Estimates for ideal, clean interfaces

Pm-3m ScAl3(110) on I4/m Nb5Te4(100) / ML-predicted r2SCAN+rVV10 / work of separation W<sub>sep</sub> 1.05 J/m^2
Co(111) [Fm-3m] grown on NbAs(001) [I4<sub>1</sub>md] / ML-predicted r2SCAN+rVV10 / work of separation W<sub>sep</sub> 4.42 J/m^2
MoS<sub>2</sub>(0001) [P6<sub>3</sub>/mmc] grown on ZnGeAs<sub>2</sub>(101) [I-42d] / ML-predicted r2SCAN+rVV10 / work of separation W<sub>sep</sub> 0.23 J/m^2
ZrPtGe(001) [Pnma] grown on NbGe<sub>2</sub>(10-10) [P6<sub>2</sub>22] / ML-predicted r2SCAN+rVV10 / work of separation W<sub>sep</sub> 2.85 J/m^2
Ba<sub>2</sub>MgWO<sub>6</sub>(111) [Fm-3m] grown on La<sub>2</sub>Pd<sub>2</sub>O<sub>5</sub>(110) [P4<sub>2</sub>/m] / ML-predicted r2SCAN+rVV10 / work of separation W<sub>sep</sub> 2.08 J/m^2
Nb<sub>3</sub>Au(111) [Pm-3n] grown on Co(111) [Fm-3m] / ML-predicted r2SCAN+rVV10 / work of separation W<sub>sep</sub> 4.03 J/m^2
Ir<sub>3</sub>Ge<sub>7</sub>(110) [Im-3m] grown on GeTe(110) [Fm-3m] / ML-predicted r2SCAN+rVV10 (remark: this method failed a lab check: work of separation) / work of separation W<sub>sep</sub> 1.42 J/m^2
P63/mcm Ta5N6(0001) on Pm-3m YB6(111) / ML-predicted r2SCAN+rVV10 / work of separation W<sub>sep</sub> 2.2 J/m^2